Estimates, from a fitted model

Columns: ML-estimated stiffness coefficient C13 [gigapascals]; ML-estimated energy of formation [eV/atom]; ML-estimated Vickers hardness [GPa]; ML-estimated volume per atom [Å³]
FeO3Te (R-3c) 48, -1.31, 3.84, 13.38
RbGaAsF9 10, -2.66, 1.94, 14.76
SrMgC2O6 55, -2.43, 3.76, 11.31
Ca2MgF6 53, -4.12, 2.49, 12.69
CaGe5O11 80, -2.16, 7.9, 12.12
Mo0.08W0.92S2 11, -0.90, 6.9, 17.74
Be2CO4 (R-3) 63, -2.44, 8.0, 9.50
MgB2Mo5 150, -0.27, 14.0, 13.13
CaTm2 24, -0.02, 0.65, 35.2
SiW5O2 210, -0.59, 14.4, 13.21
Cr3Al 55, -0.15, 8.9, 12.56
ZrCS4 12, -0.76, 2.25, 23.0
CeAl5Rh 54, -0.65, 6.5, 18.43
S0.8Si0.2 13, -0.51, 1.22, 24.2
YVS4 37, -1.42, 3.00, 22.0
Nb2.79Mn0.21 140, -0.02, 2.26, 17.64